Task: estimate the ML-HSE06 hybrid DFT result for the (01-11) face of La2O3 in P-3m1, #164 (from the bulk band edges).
Answer: ionization energy 5.90 eV

Task: estimate the ML-r2SCAN+rVV10 with HSE06 band edges result for monolayer MoSi2N4 on Cr(100) (remark: this method failed a lab check).
Answer: electron barrier height -0.03 eV

Task: estimate the ML-r2SCAN+rVV10 with HSE06 band edges result for an orthorhombic SrHfO3 (010)/cubic CdS (111)B stack, lattice match 2.
Answer: VBO (SrHfO3 − CdS) -0.77 eV

Task: estimate the ML-r2SCAN meta-GGA result for Sr2Zn3SiNiIr3 in P-4m2.
Answer: predicted bandgap 0.00 eV

Task: estimate the ML-HSE06 hybrid DFT result for the (110) face of YAuSe2 in Pmn2_1, #31 (from the bulk band edges).
Answer: ionization energy 5.88 eV

Task: estimate the ML-r2SCAN meta-GGA result for YBiCu2S2Se2 in P4mm (remark: without LO-TO splitting).
Answer: highest Γ-point phonon frequency 275 1/cm

Task: estimate the ML-r2SCAN meta-GGA result for Mg4PdPt2Al in R3m, #160.
Answer: predicted bandgap 0.00 eV

Task: estimate the ML-r2SCAN+rVV10 result for a cubic KZnF3 (110)/tetragonal CuInS2 (110) stack, lattice match 2 (remark: this method failed a lab check).
Answer: work of separation per unit area 0.82 J/m²

Task: estimate the ML-r2SCAN+rVV10 result for monolayer MoS2 on Mo(110).
Answer: energy per unit area to separate the interface into unrelaxed slabs 1.93 J/m²

Task: estimate the ML-HSE06 hybrid DFT result for BaZr7Pb3O2F32 in P-1, #2.
Answer: predicted bandgap 6.41 eV

Q: What does ML-r2SCAN meta-GGA give for Sr2Ir4GaSi3 in P-4m2?
A: The formation energy is -0.86 eV per atom.

Q: What does ML-r2SCAN meta-GGA give for CuAg2Zn3 in P-3m1, #164?
A: The plasma frequency is 8.89 eV.